Surrogate-model predictions

crystal & functional & work of separation [J/m²] \\
\hline
TaSi2(10-10) [P6422]/Cu(111) [Fm-3m] interface & estimated r2SCAN+rVV10 & 3 \\